Estimated by a model fitted to DFT

Tin interstitial migration in zinc-blende ZnSe (+2 charge state) was studied in ML-predicted HSE06, where its migration barrier equals 1.02 eV.

Within surrogate r²SCAN, V$_\text{C}$-mediated Ni$_\text{C}$ diffusion in rock-salt tantalum(IV) carbide is found to have a migration barrier of 5.45 eV.

Within ML-r²SCAN, antimony interstitial migration in rutile germanium(IV) oxide (+5 charge state) is found to have a migration barrier of 2.1 eV.

Sn migration by the interstitial mechanism in In2O3 in Ia-3 (bixbyite, charge 0) was studied in surrogate r²SCAN, where its migration barrier equals 1.18 eV.

Within ML-estimated r²SCAN, Re migration by the interstitial mechanism in BAs in F-43m (zinc-blende, charge 0) is found to have a migration barrier of 2.18 eV.

Palladium interstitial migration in β-gallium sesquioxide (neutral) was studied in ML-estimated r²SCAN, where its migration barrier equals 0.35 eV.

Chromium interstitial migration in ordered ferroelectric hafnium zirconate (+2 charge state) was studied in surrogate r²SCAN, where its migration barrier equals 2.3 eV.

Within surrogate HSE06, V$_\text{Si}$-mediated Nb$_\text{Si}$ diffusion in 4H-carborundum (+1 charge state) is found to have a migration barrier of 6.27 eV.

V$_\text{W}$-mediated La$_\text{W}$ diffusion in bcc wolfram was studied in surrogate r²SCAN, where its migration barrier equals 2.31 eV.

Within estimated HSE06, vanadium interstitial migration in rutile tin(IV) oxide (+1 charge state) is found to have a migration barrier of 0.85 eV.

Within surrogate r²SCAN, silicon interstitial migration in anatase titanium(IV) oxide (+2 charge state) is found to have a migration barrier of 1.31 eV.

Cu migration by the interstitial mechanism in Ge in Fd-3m (diamond-cubic, charge 0) was studied in ML-estimated r²SCAN, where its migration barrier equals 0.12 eV.

Copper interstitial migration in zinc-blende ZnTe (neutral) was studied in estimated r²SCAN, where its migration barrier equals 0.29 eV.

Mn migration by the interstitial mechanism in LiTaO3 in R3c (rhombohedral, charge +1) was studied in surrogate HSE06, where its migration barrier equals 1.18 eV.

Within estimated r²SCAN, V$_\text{Cd}$-mediated Sb$_\text{Cd}$ diffusion in zinc-blende cadmium(II) telluride (+1 charge state) is found to have a migration barrier of 1.53 eV.

Tungsten interstitial migration in bixbyite yttrium sesquioxide (neutral) was studied in ML-r²SCAN, where its migration barrier equals 1.78 eV.